Estimated by a model fitted to DFT

β-Ga2O3, complex of substitutional F on the O sublattice and Ta in place of one Ga atom by estimated HSE06 → binding energy with the Fermi level at the host's own trapped hole's level -1.01 eV
tetragonal GeO2, substitutional antimony on the germanium sublattice beside copper in place of one germanium atom by ML-predicted HSE06 → binding energy associated with Cu_Ge(0) + Sb_Ge(+1) → Cu_Ge–Sb_Ge(+1) 0.26 eV
diamond, substitutional Sr on the C sublattice diffusing with a C vacancy with charge 0 by ML-r2SCAN → diffusion barrier 9.28 eV
4H-SiC, Al atom occupying a C site next to an extra, interstitial N atom by ML-HSE06 → binding energy for all-neutral constituents 1.41 eV
BN (space group F-43m), Ca in place of one B atom paired with O in place of one N atom by ML-estimated HSE06 → energy released by the reaction Ca_B(0) + O_N(+1) → Ca_B–O_N(+1) 1.81 eV
HfSiO4 (space group I41/amd), complex of Si occupying one Hf site and Re at a site normally held by Hf at nearest-neighbour separation by ML-estimated HSE06 → fixed-charge binding energy (q = -5) -0.88 eV
cubic Sc2O3 (space group Ia-3), substitutional In on the Sc site directly beside Zr occupying one Sc site by ML-HSE06 (remark: shallow levels aren't counted) → transition level above valence band (+1/-1) 5.08 eV
cubic GaAs, Li_Ga-P_As complex by estimated HSE06 (remark: shallow levels aren't counted) → -1/-2 level, VBM-referenced 0.43 eV
hexagonal La2O3 (space group P-3m1), F atom occupying an O site next to a P atom occupying a La site by estimated HSE06 (remark: shallow levels aren't counted) → thermodynamic charge transition level (+3/+1) from the valence band 3.69 eV
bixbyite In2O3, Mo on In's site next to S on O's site by surrogate HSE06 (remark: shallow levels aren't counted) → transition level above valence band (+7/+5) 0.02 eV
polar orthorhombic HfO2, W_Hf substitutional defect in the first coordination shell of a vacancy on the Hf sublattice by ML-HSE06 → binding energy (positive if they attract) (W_Hf(+2) + v_Hf(0) → W_Hf–v_Hf(+2)) 0.19 eV
AlN (space group P63mc), Co_int, q = +3, wurtzite by surrogate r2SCAN → long-range migration barrier 2.86 eV